Surrogate-model predictions

- diamond, nearest-neighbor pair of an extra, interstitial Cr atom and Si in place of one C atom: surrogate HSE06 (remark: shallow levels aren't counted) 0/-1 transition level relative to the CBM (downward) 0.7 eV
- bixbyite In2O3, one C atom in place of a host In atom immediately neighbouring a single Ca atom replacing In: ML-HSE06 (remark: shallow levels aren't counted) +2/+1 level below the conduction band minimum 2.33 eV
- tetragonal SrTiO3, complex of substitutional W on the Sr sublattice and Zr substituting for Ti: surrogate HSE06 (remark: shallow levels aren't counted) +3/+2 level below the conduction band minimum 1.21 eV
- molybdenite (MoS2) (P63/mmc), titanium replacing a molybdenum atom beside aluminum on the molybdenum site: ML-HSE06 (remark: shallow levels aren't counted) transition level below conduction band (-1/-2) 1.02 eV